Throughout this document, values are a machine-learned model's estimates of what the named functional would produce, not calculations or measurements. Some random noise has been added.

The work of separation obtained with ML-r2SCAN for a film of La(111) on TaB(111) (CrB structure) with 9.8 F atoms per square nanometre at the interface (remark: not checked against measurements) is 1.6 J/m2.
ML-r2SCAN | ZnAl2O4(001) (spinel structure) coated with Sn(100), with an amount of F equivalent to 1.00 ML at the boundary (remark: not checked against measurements) | relaxed interfacial work of separation | 0.67 J/m²
The entry for one Nb atom in an interstitial position located at the SiGe(001)/Y boundary (remark: an idealized interface) records the ML-r2SCAN energy of segregation (dopant at the optimal interface site minus dopant in the semiconductor) as about -1.9 eV.
With ML-r2SCAN, the dopant segregation energy for an interstitial Pd atom at the plane of contact between amorphous Al0.6Si0.4O1.7 and Si(001) (remark: an idealized interface; a learned potential made the glass) is 0.0 eV.
For a pair of adjacent defects in ZnS comprising Si on the S sublattice and the Hf interstitial, the ML-HSE06 neutral complex binding energy is about 4.9 eV.
Turning to an interface between Ti2N (relaxed from COD 1100031) and Si(001) containing an interstitial B atom (remark: an idealized interface), the ML-r2SCAN minimum segregation energy (interface minus semiconductor interior, at the most favourable site) amounts to -3.8 eV.
What does ML-r2SCAN give for the relaxed separation work (lower of the values for leaving the impurity on the film or on the substrate) of a film of RuAl(110) on Y-ended YB2(11-21) (aluminium diboride structure) with 9.1e14 atoms/cm² of H at the interface (remark: not checked against measurements)? about 1.9 J/m2.
According to ML-r2SCAN+rVV10, the relaxed interfacial work of separation for Sn(100) bonded to Mo-ended CuAl2-type Mo2B(001) with 9.3e14 C atoms per square centimetre in between (remark: this method has passed no lab check, and failed one on pairs that react) equals about 1.06 J/m².
